Task: estimate the ML-r2SCAN+rVV10 with HSE06 band edges result for monolayer MoSe2 on ZrSiS (remark: this method failed a lab check).
Answer: Schottky barrier to the conduction band 1.1 eV

Q: What does ML-r2SCAN meta-GGA give for CaGaPt3 (space group P-62m)?
A: The modulus of rigidity is 48 GPa.

Q: What does ML-r2SCAN meta-GGA give for Rh with Cu in solid solution (850 K)?
A: The Gibbs free energy of grain boundary segregation is -0.2 eV.

Task: estimate the ML-r2SCAN+rVV10 with HSE06 band edges result for rhombohedral SnSb₂Te₄(0001)/tetragonal ZrO₂(001).
Answer: valence-band edge of SnSb₂Te₄ above that of ZrO₂ 3.9 eV

Task: estimate the ML-HSE06 hybrid DFT result for amorphous Al54Si46 oxynitride with 17% N (remark: a learned potential made the glass).
Answer: estimated E_gap (incl. tail states) 4.6 eV

Q: What does ML-r2SCAN and r2SCAN+rVV10 give for Nb(NH₃)₃F₅ (space group P2₁/c)?
A: The total (electronic + ionic) dielectric constant is 5.4.

Q: What does ML-r2SCAN meta-GGA give for LiNb₈F₁₀ (lithium niobium fluoride) (space group I4₁/amd)?
A: The estimated band gap is 0.0 eV.

Q: What does ML-r2SCAN meta-GGA give for a neutral Sn vacancy (VSn) in Ba₂SnO₄ (barium tin oxide) (space group I4/mmm) (in the tin-rich limit)?
A: The energy of formation is 10.2 eV.